Estimates for ideal, clean interfaces

Crystal	Theory	Ideal work of separation [J/m^2]
I4/mmm ZrH2(101)/Pmmn TaNi3(100) interface	surrogate r2SCAN+rVV10	3.2